Estimated by a model fitted to DFT

| crystal | space group | case | method | E_B (neutral) [eV] |
|---|---|---|---|---|
| monoclinic HfO2 | P21/c | H interstitial immediately neighbouring the Li_Hf substitutional defect | ML-HSE06 | 5.42 |